Values estimated by a neural network (not calculations)

When AlBa3O9SnTa (space group P3m1, No. 156) is calculated with ML-HSE06, the predicted energy band gap is 5.02 eV.
When Ba2BiIrPd6 (space group P-1) is calculated with ML-HSE06, the predicted energy band gap is 0.00 eV.
We ran ML-HSE06 on Sr2AgYAsPH2 (space group Pmna) and found that its predicted energy band gap is 1.02 eV.
We ran ML-HSE06 on lithium silver bismuth selenide (LiAgBi2Se4) (space group P21/m, No. 11) and found that its predicted energy band gap is 1.09 eV.